Surrogate-model predictions for materials that may not exist.

We ran ML-r2SCAN, quasi-harmonic to first order on YFeO$_3$ (Pnma) and found that its r²SCAN orientation-averaged coefficient of linear thermal expansion at 300 K is 8 ppm/K.
We ran ML-DFT (r2SCAN) on Ir2Si3S3 (R-3) and found that its average linear thermal expansion coefficient at 300 K is 6 ppm/K.
We ran ML-r2SCAN+rVV10 on Ga$_2$SbAs (P-4m2) and found that its average linear thermal expansion coefficient at 300 K is 7 ppm/K.
When Ta$_4$Os$_2$C (Fd-3m) is calculated with ML-DFT (r2SCAN), the average linear thermal expansion coefficient at 300 K is 5 ppm/K.
We ran ML-r2SCAN, quasi-harmonic to first order on CaMn$_2$Sb$_2$ (P4$_2$/mmc) and found that its r²SCAN orientation-averaged coefficient of linear thermal expansion at 300 K is 14 ppm/K.
When Am2O2At (C2/m) is calculated with ML-DFT (r2SCAN), the average linear thermal expansion coefficient at 300 K is 15 ppm/K.
We ran ML-r2SCAN, quasi-harmonic to first order on CaCo$_3$Mg$_6$ (Cmmm) and found that its r²SCAN orientation-averaged coefficient of linear thermal expansion at 300 K is 16 ppm/K.
We ran ML-r2SCAN, quasi-harmonic to first order on Fe2Ge3 (Pmc21) and found that its r²SCAN orientation-averaged coefficient of linear thermal expansion at 300 K is 13 ppm/K.
We ran ML-DFT (r2SCAN) on Ge$_3$MoN$_3$ (P4/nmm) and found that its average linear thermal expansion coefficient at 300 K is 8 ppm/K.
When BaAl4O7 (P63/m) is calculated with ML-DFT (r2SCAN), the average linear thermal expansion coefficient at 300 K is 6 ppm/K.
We ran ML-r2SCAN, quasi-harmonic to first order on Au$_3$Cu (C2) and found that its r²SCAN orientation-averaged coefficient of linear thermal expansion at 300 K is 18 ppm/K.
We ran ML-r2SCAN, quasi-harmonic to first order on Hf$_4$Fe$_3$B$_8$ (P6/mmm) and found that its r²SCAN orientation-averaged coefficient of linear thermal expansion at 300 K is 6 ppm/K.
We ran ML-r2SCAN, quasi-harmonic to first order on TaSr$_2$ (P6/mmm) and found that its r²SCAN orientation-averaged coefficient of linear thermal expansion at 300 K is 15 ppm/K.
When CaCd2P2 (P-3m1) is calculated with ML-r2SCAN, quasi-harmonic to first order, the r²SCAN orientation-averaged coefficient of linear thermal expansion at 300 K is 14 ppm/K.
When HfTa$_3$N$_4$ (Cmmm) is calculated with ML-r2SCAN, quasi-harmonic to first order, the r²SCAN orientation-averaged coefficient of linear thermal expansion at 300 K is 7 ppm/K.
We ran ML-r2SCAN, quasi-harmonic to first order on SrLa3C2N6 (P1) and found that its r²SCAN orientation-averaged coefficient of linear thermal expansion at 300 K is 10 ppm/K.
We ran ML-r2SCAN, quasi-harmonic to first order on Hf$_2$Ir$_5$PtCo (P-3) and found that its r²SCAN orientation-averaged coefficient of linear thermal expansion at 300 K is 7 ppm/K.
When Cu$_2$Mo$_3$O$_8$ (P6$_3$mc) is calculated with ML-r2SCAN+U, the average linear thermal expansion coefficient at 300 K is 7 ppm/K.
We ran ML-r2SCAN, quasi-harmonic to first order on Ba$_2$Zn$_4$Co$_2$Ir (Cmmm) and found that its r²SCAN orientation-averaged coefficient of linear thermal expansion at 300 K is 15 ppm/K.
We ran ML-r2SCAN, quasi-harmonic to first order on Y$_3$RhSi$_3$ (C2/m) and found that its r²SCAN orientation-averaged coefficient of linear thermal expansion at 300 K is 10 ppm/K.
When MgInBO4 (Pban) is calculated with ML-r2SCAN, quasi-harmonic to first order, the r²SCAN orientation-averaged coefficient of linear thermal expansion at 300 K is 7 ppm/K.
When Rh$_2$Pt$_2$Zn (C2/m) is calculated with ML-DFT (r2SCAN), the average linear thermal expansion coefficient at 300 K is 10 ppm/K.
We ran ML-DFT (r2SCAN) on Ta2ON2 (Ibca) and found that its average linear thermal expansion coefficient at 300 K is 5 ppm/K.
We ran ML-r2SCAN, quasi-harmonic to first order on BaSrMg$_3$Rh$_2$F$_{16}$ (R-3) and found that its r²SCAN orientation-averaged coefficient of linear thermal expansion at 300 K is 19 ppm/K.
We ran ML-r2SCAN, quasi-harmonic to first order on Co3Ni2Ru3 (Fm-3m) and found that its r²SCAN orientation-averaged coefficient of linear thermal expansion at 300 K is 10 ppm/K.
When AgIn$_3$P$_2$Se$_2$ (P-4m2) is calculated with ML-r2SCAN+rVV10, quasi-harmonic to first order, the r²SCAN orientation-averaged coefficient of linear thermal expansion at 300 K is 3 ppm/K.
We ran ML-r2SCAN, quasi-harmonic to first order on LaYTiO$_5$ (P2$_1$/c) and found that its r²SCAN orientation-averaged coefficient of linear thermal expansion at 300 K is 8 ppm/K.
We ran ML-r2SCAN, quasi-harmonic to first order on Mg$_6$SnC$_4$ (Fmm2) and found that its r²SCAN orientation-averaged coefficient of linear thermal expansion at 300 K is 10 ppm/K.
When Cs$_3$Ir$_4$P$_4$ (I4/mmm) is calculated with ML-r2SCAN, quasi-harmonic to first order, the r²SCAN orientation-averaged coefficient of linear thermal expansion at 300 K is 14 ppm/K.
We ran ML-r2SCAN+rVV10 on Ba$_2$YScPd$_2$S$_6$ (Cmcm) and found that its average linear thermal expansion coefficient at 300 K is 13 ppm/K.
We ran ML-r2SCAN, quasi-harmonic to first order on Sm$_5$TlTeMo$_2$Pt (P4mm) and found that its r²SCAN orientation-averaged coefficient of linear thermal expansion at 300 K is 11 ppm/K.
When CaLaZnIn (P2) is calculated with ML-DFT (r2SCAN), the average linear thermal expansion coefficient at 300 K is 17 ppm/K.